Task: estimate the ML-r2SCAN+rVV10 with HSE06 band edges result for the single-layer WSi2N4/Cu (111) interface (remark: this method failed a lab check).
Answer: electron barrier 1.23 eV

Q: What does ML-r2SCAN+rVV10 with HSE06 band edges give for the single-layer SnSe2/WSi2 (110) interface (remark: this method failed a lab check)?
A: The electron barrier is 0.11 eV.

Task: estimate the ML-r2SCAN+rVV10 with HSE06 band edges result for the single-layer ZrSe2/TiC (100) interface (remark: this method failed a lab check).
Answer: electron barrier 0.25 eV

Task: estimate the ML-r2SCAN+rVV10 with HSE06 band edges result for the single-layer GeS/HfSiS interface (remark: this method failed a lab check).
Answer: electron barrier 1.54 eV

Q: What does ML-r2SCAN+rVV10 with HSE06 band edges give for the single-layer MoSi2N4/Nb (110) interface (remark: this method failed a lab check)?
A: The electron barrier is 0.06 eV.

Task: estimate the ML-r2SCAN+rVV10 with HSE06 band edges result for the single-layer SnS2/As (01-12) interface (remark: this method failed a lab check).
Answer: electron barrier 0.22 eV

Q: What does ML-r2SCAN+rVV10 with HSE06 band edges give for the single-layer Sb2Te3/As (0001) interface (remark: this method failed a lab check)?
A: The electron barrier is -0.11 eV.

Task: estimate the ML-r2SCAN+rVV10 with HSE06 band edges result for the single-layer PdS2/graphite interface (remark: this method failed a lab check).
Answer: electron barrier 0.65 eV

Q: What does ML-r2SCAN+rVV10 with HSE06 band edges give for monolayer GaSe on ZrN(100) (remark: this method failed a lab check)?
A: The electron barrier is 0.47 eV.

Q: What does ML-r2SCAN+rVV10 with HSE06 band edges give for the single-layer PtSe2/Ru (10-10) interface (remark: this method failed a lab check)?
A: The electron barrier is 1.32 eV.

Q: What does ML-r2SCAN+rVV10 with HSE06 band edges give for the single-layer BiOCl/Cd (0001) interface (remark: this method failed a lab check)?
A: The electron barrier is -0.36 eV.

Q: What does ML-r2SCAN+rVV10 with HSE06 band edges give for monolayer ZrS3 on Tl(10-10) (remark: this method failed a lab check)?
A: The electron barrier is 0.05 eV.

Q: What does ML-r2SCAN+rVV10 with HSE06 band edges give for the single-layer HfSe2/TaSe2 interface (remark: this method failed a lab check)?
A: The electron barrier is 0.77 eV.

Q: What does ML-r2SCAN+rVV10 with HSE06 band edges give for the single-layer SnSe/CoSi2 (111) interface (remark: this method failed a lab check)?
A: The electron barrier is 1.02 eV.

Task: estimate the ML-r2SCAN+rVV10 with HSE06 band edges result for monolayer h-BN on NiTe2 (remark: this method failed a lab check).
Answer: electron barrier 3.41 eV

Q: What does ML-r2SCAN+rVV10 with HSE06 band edges give for the single-layer phosphorene/VSe2 interface (remark: this method failed a lab check)?
A: The electron barrier is 1.17 eV.